# Machine-learning estimates for materials that may not exist

Compound	Space group	Case	Functional	Remark	Result
LuYMgSnO6	P21	O vacancy, in the growth that favours it most	ML-r2SCAN with HSE06 band edges	further charges may be stable	formation energy with Fermi level in mid gap 1.79 eV
BaAl$_2$S$_4$	Fd-3m, no. 227	S vacancy, in the growth regime where the defect forms most readily	ML-r2SCAN with HSE06 band edges	further charges may be stable	formation energy with Fermi level in mid gap 0.44 eV
Bi$_{14}$O$_{20}$(SO$_4$)	Cm, no. 8	Re on the Bi site	an ML model of the study of a defect (r2SCAN, against HSE06's band edges)	further charges may be stable	defect's formation energy in mid-gap, under the growth that favours it 1.40 eV
CaGeSiO5	C2/c	N on O's site, in the growth that favours it most	ML-r2SCAN with HSE06 band edges	further charges may be stable	formation energy with Fermi level in mid gap 2.86 eV